Estimates from a network trained on simulations for materials that may not exist (not first-principles results)

We ran ML-r2SCAN on Ta$_5$W$_2$ (I4/mmm, No. 139) and found that its highest plasma frequency is 7.30 eV.
When Sr$_2$Pt$_5$Si$_4$ (Fmmm, No. 69) is calculated with ML-r2SCAN, the highest plasma frequency is 4.99 eV.
We ran ML-r2SCAN on Ta$_6$V$_3$Si$_2$Ni$_7$Rh$_3$ (Amm2, No. 38) and found that its highest plasma frequency is 2.34 eV.
We ran ML-r2SCAN on CaCu3Ni2 (Cmmm) and found that its highest plasma frequency is 4.88 eV.
We ran ML-r2SCAN on HfTiSb$_2$ (P$\bar{3}$m1, No. 164) and found that its highest plasma frequency is 2.90 eV.
When Ag$_2$Au$_9$Zn (P4/mmm, No. 123) is calculated with ML-r2SCAN, the highest plasma frequency is 7.69 eV.
When Sr$_5$Pu$_3$N$_8$ (R$\bar{3}$m, No. 166) is calculated with ML-r2SCAN, the highest plasma frequency is 0.68 eV.
We ran ML-r2SCAN on TaNi$_{12}$Sn$_3$ (P4/mmm, No. 123) and found that its highest plasma frequency is 2.37 eV.
When Mg2Ir4PdSb3 (P2/m) is calculated with ML-r2SCAN, the highest plasma frequency is 4.14 eV.
When Ba$_2$TeSe$_3$ (Immm, No. 71) is calculated with ML-r²SCAN+rVV10, the highest plasma frequency is 5.62 eV.
When Ti$_3$SrZn$_4$ (P4/mmm, No. 123) is calculated with ML-r2SCAN, the highest plasma frequency is 2.84 eV.
We ran ML-r2SCAN on YSc2Pd9 (P4/mmm) and found that its highest plasma frequency is 4.38 eV.
When Ho$_4$Ni$_{10}$Au$_{21}$ (C2/m, No. 12) is calculated with ML-r2SCAN, the highest plasma frequency is 3.65 eV.
We ran ML-r2SCAN on Zr$_2$WGa$_3$ (R$\bar{3}$m, No. 166) and found that its highest plasma frequency is 3.97 eV.
We ran ML-r2SCAN on Zr2Sc2Ge6Os7 (R-3m) and found that its highest plasma frequency is 2.56 eV.
When MnPd$_5$P (P4/mmm, No. 123) is calculated with ML-r2SCAN, the highest plasma frequency is 4.83 eV.
We ran ML-r2SCAN on MgNi$_6$Si$_4$ (P$\bar{6}$m2, No. 187) and found that its highest plasma frequency is 4.15 eV.
When RhZn$_2$Ga$_8$ (C2/m, No. 12) is calculated with ML-r2SCAN, the highest plasma frequency is 6.18 eV.
When Ba$_3$AgPdO$_6$ (R$\bar{3}$c, No. 167) is calculated with ML-r2SCAN, the highest plasma frequency is 1.28 eV.
We ran ML-r2SCAN on SrFe$_6$Si$_6$ (P6/mmm, No. 191) and found that its highest plasma frequency is 2.28 eV.
When Au3Be (Cmcm) is calculated with ML-r2SCAN, the highest plasma frequency is 7.34 eV.
We ran ML-r2SCAN on Ta$_2$Ni$_9$Sn (P4/mmm, No. 123) and found that its highest plasma frequency is 2.46 eV.
When ThAl$_2$PdAu (C2/c, No. 15) is calculated with ML-r2SCAN, the highest plasma frequency is 4.51 eV.
We ran ML-r2SCAN on LaAg$_2$Al (Pnma, No. 62) and found that its highest plasma frequency is 2.68 eV.